BaZrSi3O9 (P-6c2) by ML-r2SCAN shifted to the HSE06 gap → direct contribution to the absorption coefficient at 589 nm 0 per μm
BiMnCl6 (C2) by ML-r2SCAN+U+rVV10 shifted to the HSE06 gap → direct contribution to the absorption coefficient at 589 nm 2 per μm
Ta3SI7 (P3m1) by ML-r2SCAN+rVV10 shifted to the HSE06 gap → direct contribution to the absorption coefficient at 589 nm 9 per μm
Na2BeGeTe4 (I-4) by ML-r2SCAN shifted to the HSE06 gap → direct contribution to the absorption coefficient at 589 nm 2 per μm
YScGeO5 (C2/c) by ML-r2SCAN shifted to the HSE06 gap + SOC → direct contribution to the absorption coefficient at 589 nm 0 per μm
Sr2OF2 (P21/m) by ML-r2SCAN+rVV10 shifted to the HSE06 gap → direct contribution to the absorption coefficient at 589 nm 0 per μm
Ba2CrUO6 (Ccce) by ML-r2SCAN+U shifted to the HSE06 gap → direct contribution to the absorption coefficient at 589 nm 0 per μm
BaHfSi3O9 (R3) by ML-r2SCAN shifted to the HSE06 gap → direct contribution to the absorption coefficient at 589 nm 0 per μm
CaIn2S4 (P-3m1) by ML-r2SCAN+rVV10 shifted to the HSE06 gap → direct contribution to the absorption coefficient at 589 nm 0 per μm
ordered Mg0.5Cd0.5Te (Pmc21) by ML-r2SCAN+rVV10 shifted to the HSE06 gap → direct contribution to the absorption coefficient at 589 nm 0 per μm
NaZn4As3 (R-3m) by ML-r2SCAN shifted to the HSE06 gap → direct contribution to the absorption coefficient at 589 nm 10 per μm
RbAg5Cl6 (C2/m) by ML-r2SCAN shifted to the HSE06 gap → direct contribution to the absorption coefficient at 589 nm 0 per μm
Mo14H30P2O14 (P-1) by ML-r2SCAN+rVV10 shifted to the HSE06 gap → direct contribution to the absorption coefficient at 589 nm 3 per μm
MgSnF6 (magnesium hexafluorostannate) (Fm-3m) by ML-r2SCAN shifted to the HSE06 gap → direct contribution to the absorption coefficient at 589 nm 0 per μm
C17H16O (P21) by ML-r2SCAN+rVV10 shifted to the HSE06 gap → direct contribution to the absorption coefficient at 589 nm 0 per μm
ordered Zn2Ga0.5Al2.5Se6 (P1) by ML-r2SCAN shifted to the HSE06 gap + SOC → direct contribution to the absorption coefficient at 589 nm 0 per μm
ScTlSiGe3S6O3 (P-1) by ML-r2SCAN+rVV10 shifted to the HSE06 gap → direct contribution to the absorption coefficient at 589 nm 0 per μm
Cs2Na4H4O (Cmcm) by ML-r2SCAN shifted to the HSE06 gap → direct contribution to the absorption coefficient at 589 nm 0 per μm
CsNa2VO4 (I-42m) by ML-r2SCAN shifted to the HSE06 gap → direct contribution to the absorption coefficient at 589 nm 0 per μm
SrSnF4 (P4/nmm) by ML-r2SCAN+rVV10 shifted to the HSE06 gap → direct contribution to the absorption coefficient at 589 nm 0 per μm
Fr7CsCu8Cl16F8 (P-31c) by ML-r2SCAN shifted to the HSE06 gap → direct contribution to the absorption coefficient at 589 nm 0 per μm
CuNiF4 (P-1) by ML-r2SCAN shifted to the HSE06 gap → direct contribution to the absorption coefficient at 589 nm 0 per μm
Cs4Ca2At3Cl11 (P1) by ML-r2SCAN+rVV10 shifted to the HSE06 gap → direct contribution to the absorption coefficient at 589 nm 0 per μm
C7H12IO5P (P-1) by ML-r2SCAN+rVV10 shifted to the HSE06 gap → direct contribution to the absorption coefficient at 589 nm 0 per μm
Cs2AcBiSe4 (P2/m) by ML-r2SCAN+rVV10 shifted to the HSE06 gap → direct contribution to the absorption coefficient at 589 nm 0 per μm
Rb3ReSb2SO9 (C2/m) by ML-r2SCAN+rVV10 shifted to the HSE06 gap → direct contribution to the absorption coefficient at 589 nm 0 per μm
In2FeSi2GeS10 (P212121) by ML-r2SCAN shifted to the HSE06 gap → direct contribution to the absorption coefficient at 589 nm 0 per μm
NaLi6SbO6 (P42/n) by ML-r2SCAN shifted to the HSE06 gap → direct contribution to the absorption coefficient at 589 nm 0 per μm
RaHfS3 (C2/m) by ML-r2SCAN shifted to the HSE06 gap → direct contribution to the absorption coefficient at 589 nm 2 per μm
KAs4O8 (Cmmm) by ML-r2SCAN+U shifted to the HSE06 gap → direct contribution to the absorption coefficient at 589 nm 0 per μm
BiOAt (P21/m) by ML-r2SCAN shifted to the HSE06 gap + SOC → direct contribution to the absorption coefficient at 589 nm 18 per μm
K13Rb3Na3Sb6As (R-3m) by ML-r2SCAN+rVV10 shifted to the HSE06 gap → direct contribution to the absorption coefficient at 589 nm 14 per μm